Crystal, Space group, Method, Product of resistivity and electron mean free path along the most favourable axis [×10⁻¹⁶ Ω m²]
ScNb3Ba4, Cmmm, ML-r2SCAN, 23.1
ZrMn2Pd7, C2, ML-r2SCAN, 20.3
HfCo₆Ga₅, Cmmm, ML-r2SCAN, 11.6
LaNi₅Au₂, I4cm, ML-r2SCAN, 15.5
Mn₂Rh₃Ge, Cmmm, ML-r2SCAN, 17.1
CaPtAgGa5, Imm2, ML-r2SCAN, 13.8
Bi₄Ag₃Zn, R3̄m, ML-r2SCAN, 11.3
Sc₈Co₈Si₇Ge, P4₂/m, ML-r2SCAN, 20.5
Ca₂AuZn, P2₁/m, ML-r2SCAN, 11.2
Zr₄MoWC₆, R3̄m, ML-r2SCAN, 15.5
CeRh₆Ge₄, P6̄m2, ML-r2SCAN, 20.8
CaCuSn3, I4mm, ML-r2SCAN+rVV10, 15.2
Sc₅Co₄Ni, P4/mmm, ML-r2SCAN, 14.9
MoZnPt₆, P4/mmm, ML-r2SCAN, 14.8
GaZrOsB2, C2/m, ML-r2SCAN, 14.6
BaLa₂MgRh, P4/mmm, ML-r2SCAN, 21.9
VNi5Si, P4/mmm, ML-r2SCAN, 16.4
Rh3Sn3Si2, Pmmm, ML-r2SCAN, 13.5
Eu₂(AsO₄)(SbO₃), P1̄, ML-r2SCAN, 115
KTiSe2, R-3m, ML-r2SCAN, 53.0
Sr₁₂IrPd₆, R3̄, ML-r2SCAN, 40.9
Zr3Ir2Si3, Cmcm, ML-r2SCAN, 14.5
Cu3Ni3AgAs5, C2/m, ML-r2SCAN+rVV10, 11.4
V₂MnCr, P4/mmm, ML-r2SCAN, 9.2